Surrogate-model predictions

When the Sc_Al-P_Al complex in theta-alumina (C2/m, #12) is calculated with surrogate DFT-HSE06, the binding energy Eb ((P_Al-Sc_Al)[2−] formed from P_Al[2−] + Sc_Al[0], > 0 is attractive) is 0.59 eV.